Compound, Symmetry, System, Method, Remark, Result
Y3MnAlS7, P4332, -, ML-r²SCAN, -, predicted E_gap 2.0 eV
Hf3Mo3PbO12, P-3, -, ML-HSE06, -, predicted E_gap 2.0 eV
BiAc2Tl3S6, C2/m, at 300 K, ML-r2SCAN+rVV10, -, monoisotopic lattice thermal conductivity 0.8 W/mK
Er5Mo(BO3)6, P213, -, ML-r²SCAN, -, shear elastic modulus 56 GPa
amorphous Sn0.74In0.14Ta0.12O1.99, -, -, ML-r2SCAN+rVV10, a learned potential made the glass, formation energy per atom (E_form) -1.9 eV atom⁻¹
ZnAgGa2, Amm2, -, ML-r²SCAN, -, predicted E_gap 0.0 eV
monolayer BiOI on HfTe2, -, -, ML-r2SCAN+rVV10, -, unrelaxed W_sep 0.2 J m-2
NiGdGe4, Cmcm, -, ML-PBEsol, -, bulk resistivity at room temperature 36 micro-ohm cm
(100)-oriented barium aluminate surface, Pna21, from the bulk band edges, ML-r²SCAN, -, valence band maximum below the vacuum level 5.9 eV
"Si(001)–YIr2 interface, with interfacial Ag", -, -, ML-r²SCAN, -, interfacial energy 0.1 J m-2
"In0.75Ga0.25P0.8125Sb0.1875/HgMgSe (Hg fraction 0.625) heterostructure, (001) orientation, at the in-plane lattice constant of GaAs", -, -, ML-HSE06 with spin–orbit coupling, this method failed a lab check, CBO (Hg0.625Mg0.375Se − In0.75Ga0.25P0.8125Sb0.1875) -0.7 eV
amorphous Ge0.42Se0.21Bi0.2Si0.17, -, -, ML-r2SCAN+rVV10, a learned potential made the glass, elastic modulus 47 GPa